1. tetragonal BaPtN [P4/mmm]: ML-r2SCAN meta-GGA permittivity at 633 nm (ε2) 2.1
2. monoclinic Na11TiAs5 [Cm]: ML-r2SCAN shifted to the HSE06 gap onset of direct absorption at 10 per μm 2.00 eV